| Crystal | Symmetry | System | Functional | Remark | Result |
|---|---|---|---|---|---|
| Zn3Ga2Sn3P8 | Pc | - | ML-DFT-r2SCAN | - | predicted E_gap 1.27 eV |
| C9H11IO3 | P-1 | - | ML-r²SCAN+rVV10 | - | predicted E_gap 3.43 eV |
| SiSe2(010) [Ibam] with a Cr2AlC(0001) [P63/mmc] overlayer | - | - | ML-r²SCAN+rVV10 with HSE06 band edges | this method failed a lab check | Schottky barrier Φn 1.38 eV |
| BaLa2ZnS5 | I4/mcm | Mg_La center, growth conditions most conducive to defect formation | ML-r²SCAN with HSE06 band edges | further charges may be stable | ΔHf (EF = E_VBM + Eg/2) 0.89 eV |
| β-Al0.25In0.25Ga1.5O3/β-Al1.25In0.5Ga0.25O3 heterojunction, strained to β-Al0.75Ga1.25O3 (010) | - | - | an ML model of a dielectric-dependent hybrid + SOC | this method failed a lab check | ΔEc (β-Al1.25In0.5Ga0.25O3 relative to β-Al0.25In0.25Ga1.5O3) 0.39 eV |
| KC2N7O6 | P-1 | (100)-oriented surface, from the bulk band edges | ML-DFT-r2SCAN | - | ionisation energy 7.62 eV |
| LiZnSb | P63mc | (10-10) surface, from the bulk band edges | ML-DFT-r2SCAN | - | ionisation energy 3.08 eV |
| Fe3H9S2O15 | P1 | - | ML-r²SCAN+U | - | predicted E_gap 2.33 eV |
| MnGa4Fe6Cu | R3m | - | ML-DFT-r2SCAN | - | formation energy -0.05 eV/atom |
| Sc6CoAg2 | Amm2 | - | ML-DFT-r2SCAN | - | plasma energy 1.78 eV |
| Ca3MgGa12 | P4/mmm | - | ML-DFT-r2SCAN | - | bulk modulus 53 GPa |
| K3AsO4 | Pnma | (100) surface, from the bulk band edges | ML-DFT-HSE06 | - | ionisation energy 5.94 eV |